Estimates, from a fitted model

For each compound: ML-estimated bandgap [eV]; ML-estimated total thermal conductivity [W/(m K)]; ML-estimated volume per atom [Å³]; ML-estimated modulus of rigidity [GPa]
Rb2ZnSnTe4: 1.24 0.65 35.2 9.6
K0.4Rb1.6OsBr6: 1.61 0.52 32.3 5.7
KAu(ClO3)4 [No. 1]: 3.17 1.40 15.68 8.2
Bi2Te2.01Se0.99: 0.25 1.00 32.3 18.7
CsCu2F0.18Br2.82: 3.72 0.274 29.3 7.6
SrCaO2: 6.12 8.2 15.38 68
GaS2NO6: 5.69 2.19 13.74 18.4
Sm3SbO7: 4.56 1.69 13.84 81
K3Ti0.2Si0.8NO3F6: 4.28 0.97 14.94 11.0
BaAs0.75P0.25: 0.75 1.03 34.5 19.3
MgAs2Ge: 1.49 8.4 24.3 27.4
Sr3P2: 1.38 1.77 30.5 21.4
MoN3: 1.68 19.6 12.16 53
Ti(WO3)2: 0.44 5.2 10.94 98
SiSn6S8: 1.71 0.79 25.5 14.5
Al0.64In0.13Ga0.2208Ge0.0092N: 4.12 12.4 11.26 107